Estimates, from a fitted model

Each compound, then its ML-estimated polycrystalline Poisson's ratio
C2O3: 0.30
LaPr3(CuP)8: 0.28
Ta1.51BMo0.49S: 0.25
AuInO2: 0.36
HfGe3: 0.24
Mn1.071Ag0.018Cu0.002Zn0.009Te [P63/mmc]: 0.30
LuFe0.17Ni4.83: 0.29
hexagonal SiFeTi6C4 [P6_3/mmc]: 0.21
Cu0.95Au0.05: 0.34
Cs3SbS3: 0.29
Na0.05Dy0.95: 0.26
Sm2Mn3Sn9As7: 0.28
Rb3Nb3Ge2O13: 0.28
BaCdSO: 0.29
Ti10Si6H2C: 0.22
Al4ZrC4N: 0.23